A fitted model's guesses for real and hypothetical materials (not first-principles results)

We ran ML-r²SCAN on the (130) facet of Al2Zn3Ge3B4N12 (space group Cmcm, orthorhombic) and found that its ionization potential is 5.09 eV.
We ran ML-r²SCAN on the (10-10) surface of Tl3MnO4 (space group P63) and found that its ionization potential is 4.87 eV.